{"formula": "amorphous Si9As9In7Te75", "xc": "an ML model of a learned potential", "mass per unit volume [g cm⁻³]": 5.31}
{"formula": "non-crystalline Al2O3-Nb2O5 (molar ratio 95:5)", "xc": "ML-r²SCAN+rVV10", "remark": "a learned potential made the glass", "density (d) [g cm⁻³]": 3.33}
{"formula": "monoclinic Y2Mo3O12 (yttrium molybdate)", "sg": "C2/c, No. 15", "case": "(010) facet", "xc": "ML-r²SCAN+U+rVV10", "ionization potential (IP) [eV]": 8.23}
{"formula": "AgNbO3/Ba0.5Sr0.5Hf0.25Ti0.75O3 on K0.5Ag0.5Nb0.75Sb0.25O3(001)", "xc": "an ML model of a dielectric-dependent hybrid+SOC", "remark": "this method failed a lab check", "CBO (Ba0.5Sr0.5Hf0.25Ti0.75O3 − AgNbO3) [eV]": 0.59}
{"formula": "cubic barium gallium niobium oxide (Ba2GaNbO6)", "sg": "Fm-3m, No. 225", "case": "Br dopant on an O site", "xc": "ML-HSE06 hybrid DFT", "remark": "further charges may be stable", "(1+/0) charge transition level above the VBM [eV]": 3.98}
{"formula": "triclinic SrCu2GeSeS3", "sg": "P1, No. 1", "xc": "ML-r2SCAN meta-GGA", "ion-clamped dielectric constant": 6.63}
{"formula": "orthorhombic LaAt2Br", "sg": "Cmcm, No. 63", "xc": "ML-r²SCAN+rVV10", "Tr(κL)/3 of the isotopically pure material at 300 K (BTE, r2SCAN functional) [W m⁻¹ K⁻¹]": 1.38}
{"formula": "rhombohedral titanium scandium carbide (Ti3ScC4)", "sg": "R32, No. 155", "xc": "ML-r2SCAN meta-GGA", "incompressibility [GPa]": 229}
{"formula": "triclinic intermetallic Tl2In3Sn10Au5(011) surface", "sg": "P1, No. 1", "xc": "ML-r2SCAN meta-GGA", "workfunction [eV]": 4.16}
{"formula": "triclinic silver tungsten oxide (Ag6W10O33)", "sg": "P-1, No. 2", "case": "W-site vacancy", "xc": "ML-r²SCAN with HSE06 band edges", "remark": "further charges may be stable", "(0/1-) charge transition level above the VBM [eV]": 0.49}
{"formula": "La2Gd4O9", "sg": "C2/m", "case": "O vacancy, in the growth that favours it most", "xc": "ML-r²SCAN with HSE06 band edges", "remark": "further charges may be stable", "midgap formation energy [eV]": -1.65}
{"formula": "monoclinic LiAlO2 (lithium aluminum oxide)", "sg": "C2/c, No. 15", "xc": "ML-r²SCAN+U", "predicted band gap Eg [eV]": 6.91}
{"formula": "monoclinic barium ruthenium nitride (Ba8Ru3N8)", "sg": "C2/m, No. 12", "xc": "ML-r2SCAN meta-GGA", "formation energy from the elements [eV atom⁻¹]": -0.64}
{"formula": "Ti2IrTl", "sg": "I4/mmm", "case": "(101) surface", "xc": "ML-r2SCAN meta-GGA", "E_surf [J/m^2]": 1.36}
{"formula": "monoclinic Y2MnV4NiO16", "sg": "P21/c, No. 14", "xc": "ML-r²SCAN+U and HSE06", "static εr": 12.3}
{"formula": "non-crystalline Nb2O5–TiO2–Ta2O5 (51.6 mol% Nb2O5, 36.1 mol% TiO2, 12.3 mol% Ta2O5)", "xc": "ML-r²SCAN with HSE06's shift", "remark": "a learned potential made the glass; this method failed a lab check", "predicted optical band gap Eg from the Tauc plot [eV]": 4.15}